Rough figures, taken from calculations and perturbed at random.

We consider the C(i)-Ge(Si) complex in 4H-SiC (P63mc, hexagonal), for which the approximate r²SCAN complex binding energy (energy released on pairing) for (Ge(Si)–C(i))[+] formed from Ge(Si)[0] + C(i)[+] is about 0.1 eV.
We report the approximate HSE complex binding energy (energy released on pairing) for (Ag(Zn)–Cl(O))[0] formed from Ag(Zn)[-] + Cl(O)[+] for the Cl(O)-Ag(Zn) complex in B4 ZnO as about 0.70 eV.
When the H(i)-H(i) complex in bixbyite In2O3 is treated with approximate HSE, the complex binding energy (energy released on pairing) for Fermi level at the host's own trapped hole's level is about 0.1 eV.
With approximate HSE, the complex binding energy (energy released on pairing) for Fermi level at the conduction band minimum for the V(O)-Hf(La) complex in hexagonal La2O3 (P-3m1, trigonal) is about 0.62 eV.
For reference, the approximate HSE complex binding energy (energy released on pairing) for Fermi level at the host's own trapped hole's level for the V(O)-Al(Hf) complex in ordered Hf0.5Zr0.5O2 (Pc, monoclinic, an ordered alloy) (remark: the host may rearrange around Al_Hf(+1)) is 0.88 eV.
Approximate r²SCAN predicts the complex binding energy (energy released on pairing) for (N(P)–O(P))[+] formed from N(P)[0] + O(P)[+] for the O(P)-N(P) complex in cubic InP (F-43m, cubic) to be 0.25 eV.
For the Si(N)-Hf(Si) complex in beta-Si3N4, the approximate r²SCAN complex binding energy (energy released on pairing) for (Hf(Si)–Si(N))[+] formed from Hf(Si)[0] + Si(N)[+] is about 0.12 eV.
The short answer is that the approximate PBE0 complex binding energy (energy released on pairing) for (V(Al)–H(i))[+] formed from V(Al)[0] + H(i)[+] for a vacancy of Al next to interstitial H in wurtzite AlN (P63mc) (remark: v_Al can rearrange into a lower defect) is about 2.64 eV.
The approximate HSE prediction for the complex binding energy (energy released on pairing) for (P(Si)–V(C))[0] formed from P(Si)[+] + V(C)[-] of the V(C)-P(Si) complex in 4H-SiC is 1.8 eV.
In the approximate HSE description of La on Zr's site next to Sc on Zr's site in monoclinic ZrO2 (P21/c), the complex binding energy (energy released on pairing) for Fermi level in the middle of the gap is about 0.1 eV.
For As on Te's site next to As on Te's site in zinc-blende CdTe (F-43m), we find the approximate r²SCAN complex binding energy (energy released on pairing) for (As(Te)–As(Te))[2-] formed from As(Te)[-] + As(Te)[-] to be about -0.54 eV.
System: the H(i)-P(Si) complex in 4H-SiC (P63mc, hexagonal); functional: approximate HSE; complex binding energy (energy released on pairing) for Fermi level at the valence band maximum: -0.73 eV.
The approximate r²SCAN value of the complex binding energy (energy released on pairing) for (Ca(Zr)–N(O))[0] formed from Ca(Zr)[2-] + N(O)[2+] for the N(O)-Ca(Zr) complex in m-ZrO2 (remark: the host may rearrange around Ca_Zr–N_O(0)) is about 1.43 eV.
If you need the complex binding energy (energy released on pairing) for Fermi level at the valence band maximum for P on Si's site next to interstitial O in diamond cubic Si (Fd-3m), approximate HSE gives 0.0 eV.
[approximate r²SCAN] The complex binding energy (energy released on pairing) for (Ga(Mg)–Sc(Mg))[2+] formed from Ga(Mg)[+] + Sc(Mg)[+] for Ga on Mg's site next to Sc on Mg's site in MgO (Fm-3m) is about -0.05 eV.
System: the Sc(Hf)-Mg(Hf) complex in HfO2 (Pca21, orthorhombic) (remark: the host may rearrange around Mg_Hf(0)); functional: approximate PBE0; complex binding energy (energy released on pairing) for (Mg(Hf)–Sc(Hf))[-] formed from Mg(Hf)[0] + Sc(Hf)[-]: about 0.31 eV.
Entry for the V(O)-Si(Hf) complex in ordered Hf0.5Zr0.5O2 (Pc, monoclinic, an ordered alloy): approximate HSE complex binding energy (energy released on pairing) for Fermi level in the middle of the gap = about 1.35 eV.
